Estimated by a model fitted to DFT

{"compound": "alpha-quartz SiO2", "system": "complex of a Cd dopant on a Si site and an interstitial F atom", "method": "ML-estimated HSE06", "pair binding energy (neutral defects, positive if bound) [eV]": 1.42}
{"compound": "anatase TiO2", "system": "complex of a N dopant on an O site and an interstitial Na atom", "method": "ML-estimated HSE06", "pair binding energy (Fermi level at the host's own trapped hole's level, positive if bound) [eV]": -2.15}
{"compound": "zinc-blende GaAs", "space_group": "F-43m", "system": "C on As's site next to interstitial K", "method": "ML-predicted HSE06", "pair binding energy (C_As⁻ + K_i⁺ -> (C_As–K_i)⁰, positive if bound) [eV]": 0.31}
{"compound": "wurtzite BeO", "space_group": "P63mc", "system": "complex of a Fe dopant on a Be site and a Ti dopant on a Be site", "method": "ML-estimated HSE06", "pair binding energy (Fe_Be⁺ + Ti_Be²⁺ -> (Fe_Be–Ti_Be)³⁺, positive if bound) [eV]": -1.43}
{"compound": "2H-MoS2", "space_group": "P63/mmc", "system": "complex of a Ba dopant on a Mo site and the Mo vacancy", "method": "ML-predicted HSE06", "pair binding energy (Ba_Mo⁻ + V_Mo⁻ -> (Ba_Mo–V_Mo)²⁻, positive if bound) [eV]": 2.26}
{"compound": "4H-SiC", "space_group": "P63mc", "system": "complex of a Si antisite on the C site and a Sn dopant on a C site", "method": "estimated HSE06", "pair binding energy (EF at the VBM, positive if bound) [eV]": 0.63}
{"compound": "theta-Al2O3", "system": "complex of a Ga dopant on an Al site and a Sb dopant on an Al site", "method": "estimated HSE06", "pair binding energy (EF at the CBM, positive if bound) [eV]": 0.17}
{"compound": "diamond-cubic Ge", "system": "complex of a substitutional Bi impurity and an interstitial Co atom", "method": "ML-estimated HSE06", "pair binding energy (Bi_Ge⁺ + Co_i⁺ -> (Bi_Ge–Co_i)²⁺, positive if bound) [eV]": -0.34}